Nb6RhPt [Pm-3], neutral rhodium vacancy (V_Rh), Rh-rich regime by ML-r2SCAN -> defect formation energy 4.45 eV
Rb2Ni3S4 [Fmmm], neutral sulfur vacancy (V_S), S-rich regime by ML-r²SCAN+rVV10 -> defect formation energy 2.65 eV
TaPt6Cu [P4/mmm], neutral copper vacancy (V_Cu), Cu-rich regime by ML-r2SCAN -> defect formation energy 0.92 eV
Zn2Sb2IrRh [Pmn21], neutral Zn vacancy, Zn-rich by ML-r2SCAN -> defect formation energy 1.20 eV
CaV4O9 [P4/n], neutral calcium vacancy (Vac_Ca), Ca-rich regime by ML-r²SCAN+U -> defect formation energy 8.10 eV
InRe3N6 [P-62m], neutral N vacancy, N-rich by ML-r2SCAN -> defect formation energy 1.14 eV
Ca3ZrRh4 [P4/mmm], neutral Zr vacancy, Zr-rich by ML-r2SCAN -> defect formation energy 4.31 eV
RbBaPaSe4 [I4mm], neutral protactinium vacancy (V_Pa), Pa-rich regime by ML-r²SCAN+rVV10 -> defect formation energy 7.24 eV
Sc8ThN9 [P-3m1], neutral nitrogen vacancy (V_N), N-rich regime by ML-r2SCAN -> defect formation energy 3.82 eV
ScFe2Ga [Fm-3m], neutral iron vacancy (V_Fe), Fe-rich regime by ML-r2SCAN -> defect formation energy -0.02 eV
zinc dichromate [P2_1], neutral oxygen vacancy (V_O), O-rich regime by ML-r2SCAN -> defect formation energy 2.30 eV
ScCoSi3 [I4mm], neutral cobalt vacancy (V_Co), Co-rich regime by ML-r2SCAN -> defect formation energy 2.34 eV
Ti12Cu3Ni16Ir11 [Pm], neutral copper vacancy (V_Cu), Cu-rich regime by ML-r2SCAN -> defect formation energy 1.29 eV
hafnium monosilicide [Pnma], neutral silicon vacancy (V_Si), Si-rich regime by ML-r2SCAN -> defect formation energy 2.83 eV
Cu2ZnSiTe2Se2 [C2], neutral Cu vacancy, Cu-rich by ML-r2SCAN -> defect formation energy 0.03 eV
Ni4Cu4MgAl7 [P4/mmm], neutral copper vacancy (V_Cu), Cu-rich regime by ML-r2SCAN -> defect formation energy 0.29 eV